Estimated by a model fitted to DFT

Q: What does surrogate r2SCAN+rVV10 give for Pm-3m NbIr3 (100) covered by P42/mnm CoGa3 (100)?
A: The work of separation is 4.75 J/m².

Q: What does surrogate r2SCAN+rVV10 give for Pm-3m PdCu3 (111) covered by Fm-3m ScB12 (111)?
A: The work of separation is 4.2 J/m².

Task: estimate the surrogate r2SCAN+rVV10 result for R3m MoS2 (0001) covered by Pm-3m LaCd (111) (remark: this method failed a lab check: work of separation).
Answer: work of separation 1.3 J/m²

Q: What does surrogate r2SCAN+rVV10 give for I4/mmm HfH2(101) on Ibam Na3AgO2(001) (remark: this method failed a lab check: work of separation)?
A: The work of separation is 0.85 J/m².